Estimates, from a fitted model

Columns: ML-estimated formation enthalpy [eV/atom]; ML-estimated compression modulus [gigapascals]; ML-estimated shear modulus [GPa]
TeSeO$_{5}$ = -0.9, 37.0, 24.2
InCl$_{3}$ = -1.4, 13.4, 7.8
SbBr$_{5}$ = -0.47, 7.8, 4.54
ClO$_{2}$ = 0.02, 10.0, 7.0
Pd$_{2}$Co = -0.04, 182, 64
Fm$\bar{3}$m LuSi$_{12}$ = -0.06, 93, 56
BaRh = -0.25, 42.6, 14.4
La$_{2}$Au$_{17}$ = -0.31, 125, 24.5
LaO$_{2}$ = -3.3, 146, 61
Eu$_{4}$Si$_{7}$ = -0.61, 62, 41.9
PrAgF4 = -3.3, 77, 26.4
NdFe2SiAuO7 = -2.3, 137, 48.0
AgRhF$_{4}$ = -1.6, 71, 18.4
Pnma TaRhP = -0.8, 238, 89
Pm$\bar{3}$n Ta$_{3}$Pb = 0.02, 168, 45.7
Ba$_{2}$Pb$_{5}$F$_{18}$ = -2.7, 47.5, 19.9
Rb2Ni3H6O7 = -1.3, 35.0, 20.5
BaRuF$_{6}$ = -2.9, 43.2, 21.7
R-3c FeC0.9I0.1O3 = -1.5, 114, 44.0
Co3Pt = -0.11, 209, 84
KTcS4 = -0.72, 17.3, 8.7
TaF$_{4}$ = -3.1, 43.6, 35.1
Re4Hg3Pb2P6O30 = -1.9, 65, 31.4
CsZnF$_{3}$ = -2.9, 43.3, 23.0